Surrogate-model predictions

* baddeleyite-type HfO2, Mn at an interstitial site as a nearest neighbour of C substituting for Hf: ML-estimated HSE06 complex binding energy, C_Hf(-2) + Mn_i(0) → C_Hf–Mn_i(-2) 2.6 eV